Predictions of a model fitted to DFT for materials that may not exist:

[ML-r2SCAN with HSE06 band edges] MgAs₄ (P4₁2₁2), tin incorporated on the arsenic sublattice (SnAs) (remark: further charges may be stable): charge-state transition level (0/−) referenced to the VBM = 0.24 eV
[ML-DD-RSH-CAM] ordered Mg₀.₂₅Cd₀.₇₅O (P-43m), lithium incorporated on the magnesium sublattice (LiMg) (remark: further charges may be stable): charge-state transition level (0/−) referenced to the VBM = 1.50 eV
[ML-DD-RSH-CAM] NaMg2GaTe4 (Pmn21), N on Te's site (remark: further charges may be stable): charge-state transition level (0/−) referenced to the VBM = 0.65 eV
[ML-hybrid DFT (HSE06)] LaBa₂SbO₆ (Fm-3m), fluorine incorporated on the oxygen sublattice (FO) (remark: further charges may be stable): charge-state transition level (0/−) referenced to the VBM = 4.15 eV
[ML-r2SCAN with HSE06 band edges] CuAlSeS (I212121), Mg on Al's site (remark: further charges may be stable): charge-state transition level (0/−) referenced to the VBM = 0.17 eV
[ML-r2SCAN with HSE06 band edges] ZnC₂O₄ (P2₁/c), carbon vacancy defect (VC) (remark: further charges may be stable): charge-state transition level (0/−) referenced to the VBM = 2.80 eV
[ML-r2SCAN with HSE06 band edges] Ga₃Si₂GeTe₂ (P-3), tellurium on the gallium site (TeGa) (remark: further charges may be stable): charge-state transition level (0/−) referenced to the VBM = 0.42 eV
[ML-hybrid DFT (HSE06)] Sc17O21N3 (P1), interstitial N (remark: further charges may be stable): charge-state transition level (0/−) referenced to the VBM = 2.15 eV
[ML-hybrid DFT (HSE06)] RbBS₃ (P2₁/c), arsenic incorporated on the sulfur sublattice (AsS) (remark: further charges may be stable): charge-state transition level (0/−) referenced to the VBM = 1.34 eV
[ML-r2SCAN with HSE06 band edges] Cs3AlO3 (P21/c), O on Cs's site (remark: further charges may be stable): charge-state transition level (0/−) referenced to the VBM = 1.46 eV
[ML-hybrid DFT (HSE06)] BaAs₂O₆ (C2/c), carbon incorporated on the arsenic sublattice (CAs) (remark: further charges may be stable): charge-state transition level (0/−) referenced to the VBM = 1.57 eV
[ML-r2SCAN with HSE06 band edges] Cu2ZnGeSe2Te2 (Pmn21), Zn vacancy (remark: further charges may be stable): charge-state transition level (0/−) referenced to the VBM = 0.02 eV